Estimates for ideal, clean interfaces

formula, theory, remark, ideal work of separation [J/m²]
rock salt-type NaCl(110) with a La(111) overlayer, ML-predicted r2SCAN+rVV10, this method failed a lab check: a work of adhesion's change between two substrates, 0.71
cubic ZnS(100) with a FePt(100) overlayer, ML-predicted r2SCAN+rVV10, this method failed a lab check: work of separation, 1.5
Pm-3m MgAg(111) on Fm-3m Co2MnGe(110), ML-predicted r2SCAN+rVV10, -, 2.41
Pm-3m NiAl(111) on Fd-3m C(110), ML-predicted r2SCAN+rVV10, this method failed a lab check: work of separation, 4.06
TiN(001) on MgCO3(10−14) (calcite structure), ML-predicted r2SCAN+rVV10, this method failed a lab check: a work of adhesion's change between two substrates, 0.63
TiO₂(101) [P4₂/mnm] with a CsICl₂(011̄2) overlayer, ML-predicted r2SCAN+rVV10, -, 0.35
CuRhO₂(101̄4) with a Cu(110) overlayer, ML-predicted r2SCAN+rVV10, this method failed a lab check: work of separation, 2.4
Fm-3m TbAs(100) on Pnma PbBi2S4(001), ML-predicted r2SCAN+rVV10, this method failed a lab check: work of separation, 0.7